Surrogate-model predictions

Formula; Theory; Work of separation W_sep [J m⁻²]
Fm-3m K2Te(110) on P-3m1 MgO2H2(0001); ML-estimated r2SCAN+rVV10; 0.27